Estimates for ideal, clean interfaces

formula & theory & work per unit area to separate the interface into two free surfaces [J/m2] \\
\hline
film of hexagonal HfB$_{2}$(11$\bar{2}$0) on cubic Yb(100) & ML-estimated r²SCAN+rVV10 & 2.7 \\